Q: What does ML-r2SCAN meta-GGA give for Ba2Ga4PtZn3 (space group P-4m2)?
A: The formation energy per atom is -0.5 eV/atom.

Q: What does ML-r2SCAN+D3 give for a-As37Sb43Se6S14 (at.%) (remark: a learned potential made the glass)?
A: The formation energy is 0.0 eV/atom.